triclinic C₈H₁₂ICu [#2] / ML-HSE06 / estimated band gap: 4.1 eV
orthorhombic Y₂GeO₄Te [#57] / ML-HSE06 / estimated band gap: 2.4 eV